Calculated results with some random noise added

[approximate HSE06] β-Ga2O3, Zn on Ga's site next to interstitial Ga: neutral-state association energy = 3.76 eV
[approximate HSE06] monoclinic HfO2 [P21/c], first-neighbour pair formed by an interstitial Cu atom and Al occupying one Hf site: pair binding energy at total charge +2 = 1.39 eV
[approximate HSE06] cubic InP [F-43m], oxygen at a phosphorus site next to the phosphorus vacancy (remark: the host may rearrange around O_P–v_P(+2); at or just beyond a band edge in HSE06): transition level above valence band (+4/+2) = 0 eV
[approximate HSE06] α-quartz SiO2 [P3221], empty O lattice site with Zr on the Si sublattice as its nearest neighbour: transition level above valence band (0/-1) = 6.48 eV
[approximate HSE06] 4H-SiC, nearest-neighbor pair of a P atom occupying a C site and Cl on the C site: binding energy evaluated at mid-gap = -1.4 eV
[approximate HSE06] silicon, B_Si-Mn_i pair: Fermi-level-dependent binding energy at the conduction band's bottom = 0.13 eV
[approximate HSE06] theta-Al2O3, nearest-neighbour pair of one Mg atom in place of a host Al atom and a single N atom replacing O (remark: Mg_Al–N_O(+3) has rearranged away from the named sites; the host may rearrange around Mg_Al–N_O(+3)): equilibrium binding energy at the valence band's top = 1.37 eV
[approximate HSE06] diamond, complex of one Si atom in place of a host C atom and Be at a site normally held by C at nearest-neighbour separation: binding energy associated with Be_C(0) + Si_C(0) → Be_C–Si_C(0) = 2.9 eV
[approximate HSE06] bulk 2H-WSe2, complex of N at a site normally held by Se and an empty W lattice site at nearest-neighbour separation (remark: N_Se–v_W(0) is lower with its parts further apart): 0/-1 level relative to the VBM = 0.67 eV